Machine-learning estimates, not calculations

1. Au(001) on RhSi(110) (FeSi structure): surrogate r2SCAN+rVV10 (remark: this method has passed no lab check, and failed one on pairs that react) interfacial cleavage energy 2.5 J/m²
2. TiO (001) covered by ScNi2 (111): surrogate r2SCAN+rVV10 work of separation (WoS) 2.9 J/m²
3. YAg (110) covered by YIr2 (111): surrogate r2SCAN+rVV10 work of separation (WoS) 2.9 J/m²
4. Pnma Pt3Ge2(100) on R-3m PtCoO2(0001): surrogate r2SCAN+rVV10 work of separation (WoS) 4.6 J/m²
5. ZnO (11-20) covered by Ba2MgWO6 (110): surrogate r2SCAN+rVV10 work of separation (WoS) 0.9 J/m²
6. TmIn3 (110) covered by TaN (10-10) [P-6m2]: surrogate r2SCAN+rVV10 work of separation (WoS) 1.8 J/m²
7. ScPdSb (100) covered by TiB2 (10-12): surrogate r2SCAN+rVV10 (remark: this method failed a lab check: work of separation) work of separation (WoS) 2.9 J/m²
8. CaO (100) covered by ScAl3 (100): surrogate r2SCAN+rVV10 (remark: this method failed a lab check: work of separation) work of separation (WoS) 0.8 J/m²
9. RuAl (110) covered by MoC (11-20): surrogate r2SCAN+rVV10 work of separation (WoS) 4.2 J/m²
10. KLaO2 (10-14) covered by MoP (10-11): surrogate r2SCAN+rVV10 (remark: this method failed a lab check: work of separation) work of separation (WoS) 1 J/m²
11. Zr (0001) covered by TaAs2 (10-1): surrogate r2SCAN+rVV10 work of separation (WoS) 3.3 J/m²
12. CaTiO3 (001) covered by Ir3Si (001): surrogate r2SCAN+rVV10 (remark: this method failed a lab check: work of separation) work of separation (WoS) 1.5 J/m²